Estimates from a network trained on simulations for known or invented materials (not calculations):

Calculations on Sc3PdAl3 (#12) with ML-DFT (r2SCAN) yield an optical dielectric constant (real part, 633 nm) of -4.6.

Calculations on Sr8Zr3In4Ag (#166) with ML-DFT (r2SCAN) yield an optical dielectric constant (real part, 633 nm) of -1.8.

With ML-DFT (r2SCAN), we obtain for Ti2MnRh (Fm-3m) an optical dielectric constant (real part, 633 nm) of 16.4.

With ML-DFT (r2SCAN), we obtain for MgFeCuAu (#47) an optical dielectric constant (real part, 633 nm) of -9.5.

With ML-DFT (r2SCAN), we obtain for Ta2Pd3Pt4 (#12) an optical dielectric constant (real part, 633 nm) of 11.0.

With ML-r²SCAN+rVV10, we obtain for CaAlC2 (#162) an optical dielectric constant (real part, 633 nm) of 1.4.

With ML-DFT (r2SCAN), we obtain for RhNbNi (#11) an optical dielectric constant (real part, 633 nm) of 8.8.

With ML-DFT (r2SCAN), we obtain for Sb5VRu6 (Immm) an optical dielectric constant (real part, 633 nm) of 6.7.

Calculations on NbNiPd (#59) with ML-DFT (r2SCAN) yield an optical dielectric constant (real part, 633 nm) of 6.6.

With ML-DFT (r2SCAN), we obtain for Hf2NiSi (#11) an optical dielectric constant (real part, 633 nm) of -1.7.

With ML-DFT (r2SCAN), we obtain for NbCo2Pd (#63) an optical dielectric constant (real part, 633 nm) of 6.5.

With ML-DFT (r2SCAN), we obtain for HoMoC2 (#62) an optical dielectric constant (real part, 633 nm) of 4.7.